trigonal PrCrSeO6 (P-31c, No. 163), Pr vacancy diffusion, ion charge: 3, path: the easiest by ML-HSE06 on a learned potential's paths -> migration energy ΔEm 3.27 eV
monoclinic Ag2Hf(PO4)2 (C2/m, No. 12) by ML-DFT-r2SCAN -> modulus of rigidity 21.9 GPa
monolayer MoSi2N4 on ZrC(100) by ML-r²SCAN+rVV10 with HSE06 band edges (remark: this method failed a lab check) -> electron barrier height 0.18 eV
film of Tm0.8Si0.2O1.6 on SiGe by ML-r²SCAN with hybrid band edges (remark: a learned potential made the glass; this method failed a lab check; 4f levels left out) -> electron barrier height 2.40 eV